Compound & Symmetry & Functional & Remark & Estimated E$_g$ [eV] \\
\hline
Cd3 Se9 Sn3 Ta2 W1 & C2/m, No. 12 & ML-DFT-HSE06 & - & 0.00 \\
Cl11 F11 O2 Te6 & C2/m, No. 12 & ML-DFT-HSE06 & - & 3.87 \\
Ga3AsO6 & P2 & ML-DD-RSH-CAM & - & 5.57 \\
Cs6NaLaZr2As6 & Ibam & ML-DFT-HSE06 & - & 1.51 \\
C$_{13}$H$_{14}$CdBr$_2$N$_2$ & P2/c, No. 13 & ML-DFT-HSE06 & - & 3.77 \\
Ge4 Ho4 O21 Pr2 Si2 & P4$_1$2$_1$2, No. 92 & ML-DFT-HSE06 & 4f levels left out & 5.93 \\
Cd2 S1 Se2 Zn1 & Cm, No. 8 & ML-G0W0 with spin-orbit coupling & - & 2.12 \\
Br2 Cl1 F4 N1 Pb4 & Cm, No. 8 & ML-DD-r2SCANH with spin-orbit coupling & - & 4.06 \\
Bi1 Mn2 O6 Sr1 & I4mm, No. 107 & ML-DFT-HSE06 & - & 0.00 \\
Ag1 Am1 Te2 & R3m, No. 160 & ML-DFT-HSE06 & - & 0.00 \\
Fe2 H6 La1 & P4/mmm, No. 123 & ML-DFT-HSE06 & - & 0.00 \\
wurtz-stannite Li$_2$CdGeS$_4$ & - & ML-DD-r2SCANH with spin-orbit coupling & - & 4.23 \\
Au1 Mg12 Pd2 Y9 & Immm, No. 71 & ML-DFT-HSE06 & - & 0.00 \\
NaInBr2 & Fd-3m & ML-DFT-HSE06 & - & 3.05 \\
Ag1 Bi2 Ca7 Fe1 Pd6 & P4/nmm, No. 129 & ML-DFT-HSE06 & - & 0.00 \\
Al8 Co1 Mg8 Nb8 Ru7 & F$\bar{4}$3m, No. 216 & ML-DFT-HSE06 & - & 0.27 \\
Ag1 In1 Te4 Zr1 & P4/nmm, No. 129 & ML-DFT-HSE06 & - & 0.34 \\
Bi2 Gd1 O6 Rb3 & P$\bar{3}$m1, No. 164 & ML-DFT-HSE06 & - & 3.90 \\
In4SbP3 & C222 & ML-HSEsol & - & 0.78 \\
titanium pyroarsenate (TiAs$_2$O$_7$) & Pa$\bar{3}$, No. 205 & ML-DFT-HSE06 & - & 4.59 \\
As4 Be1 Cd1 Pb2 & I$\bar{4}$2m, No. 121 & ML-DFT-HSE06 & - & 0.00 \\
NaBaAs$_3$O$_9$·3H$_2$O & P$\bar{1}$, No. 2 & ML-DFT-HSE06 & - & 5.87 \\
CeScRh4 & I4/mmm & ML-DFT-HSE06 & - & 0.00 \\
Na1 Nb1 Nd1 O5 Rb1 & P4/nmm, No. 129 & ML-DFT-HSE06 & 4f levels left out & 4.83 \\